Approximate values: calculated results with some random noise added.

For a system consisting of the β-Ga2O3/β-(InxGa1−x)2O3 (x = 0.125) heterojunction (substrate: β-Ga2O3(001)) (remark: this method failed a lab check: barrier for holes), the approximate dielectric-dependent hybrid + SOC valence band discontinuity ΔEv (positive if higher in β-Ga2O3) is about 0.13 eV.
As for the InxAl1−xAs (x = 0.1875)/GaP1−xSbx (x = 0.3125) heterojunction (substrate: GaAs(110)), the valence band discontinuity ΔEv (positive if higher in In0.1875Al0.8125As) with approximate HSE06 + SOC comes out at about -0.20 eV.
The valence band discontinuity ΔEv (positive if higher in CdSe) for the CdSe/In0.0625Al0.9375As0.125Sb0.875 heterojunction (substrate: Zn0.75Mg0.25Te(110)), according to approximate HSE06 + SOC, is -1.30 eV.
If you need the valence band discontinuity ΔEv (positive if higher in Cd0.3125Mg0.6875S) for Cd0.3125Mg0.6875S/Zn0.8125Cd0.1875S0.375Se0.625 on GaAs(001), approximate HSE06 + SOC gives about -0.96 eV.
According to approximate HSE06 + SOC, the valence band discontinuity ΔEv (positive if higher in GaN) for the GaN/AlxGa1−xN (x = 0.25) heterojunction (substrate: GaN(0001)) (remark: this method failed a lab check: barrier for holes) equals about 0.07 eV.
The predicted valence band discontinuity ΔEv (positive if higher in Si) for the Si/Ge1−xSnx (x = 0.03125) heterojunction (substrate: Si0.5Ge0.5(001)), using approximate HSE06 + SOC, is about -0.94 eV.
